Surrogate-model predictions

[surrogate r2SCAN] silicon, W interstitial carrying total charge -1: migration barrier = 1.4 eV
[ML-estimated HSE06] monoclinic ZrO2, P replacing a Zr atom next to a missing O atom: binding energy when E_F lies at the conduction band's bottom = 1.21 eV
[estimated HSE06] hafnon, HfSiO4, nearest-neighbor pair of a titanium atom occupying a hafnium site and chlorine substituting for oxygen (remark: shallow levels aren't counted): thermodynamic charge transition level (0/-1) from the valence band = 5.69 eV
[estimated HSE06] monoclinic HfO2 (P21/c), Al on Hf's site next to Re on Hf's site (remark: shallow levels aren't counted): thermodynamic +2/+1 level above the valence band = 2.23 eV